{"compound": "Li2MnBiF11", "space_group": "Cm", "system": "at 300 K", "method": "ML-r2SCAN+U", "heat-capacity-weighted mean anharmonic linewidth relative to frequency (%)": 5.82}
{"compound": "Ca4La5Al20Ga6Cu5", "space_group": "P4/mmm", "method": "ML-r2SCAN meta-GGA", "calculated density [g/cc]": 4.42}
{"compound": "C4H2F2O3", "space_group": "I4/mmm", "method": "ML-r2SCAN with spin–orbit coupling", "SOC-corrected r2SCAN band gap [eV]": 4.73}
{"compound": "ordered ZnTe0.5S0.5", "space_group": "P-4m2", "method": "ML-r2SCAN shifted to the HSE06 gap", "predicted absorption threshold measured from the band-gap energy [eV]": 0.186}
{"compound": "Cu15 Ga5 Pd2 Pt6 Ti16", "space_group": "P3", "method": "ML-r2SCAN meta-GGA", "−ε′/ε″ (633 nm)": 0.04}
{"compound": "As4 Ge1 Y5", "space_group": "P-6m2", "method": "ML-r2SCAN meta-GGA", "DOS at the Fermi level (SOC included) [per eV per atom]": 0.265}
{"compound": "MnAlCu3O8", "space_group": "R3", "method": "ML-r2SCAN+U", "energy separation to the next conduction band of the same spin [eV]": 0.04}
{"compound": "O18 S1 Si4 Zn11", "space_group": "I4/mmm", "method": "ML-r2SCAN meta-GGA", "splitting of the top two valence bands [eV]": 0.001}
{"compound": "Ir12 Mn3 V1", "space_group": "P4/mmm", "method": "ML-r2SCAN meta-GGA", "absorptive part of the interband relative permittivity at 2 eV": 41.0}
{"compound": "Ti3Al2VGa3Ni4", "space_group": "R-3m", "method": "ML-r2SCAN meta-GGA", "net magnetization [μB per atom]": 0.001}
{"compound": "Mg14SrCoO16", "space_group": "Pm", "system": "at 300 K", "method": "ML-r2SCAN+U", "median lifetime of heat-carrying phonons [ps]": 6.8}
{"compound": "Cu1 Ga1 Mg1 Te3", "space_group": "Cm", "method": "ML-r2SCAN and r2SCAN+rVV10", "highest polar longitudinal optical phonon frequency [cm^-1]": 292}